Pb2AgRuO6 [No. 146] by ML-r²SCAN => mean field temperature 234 K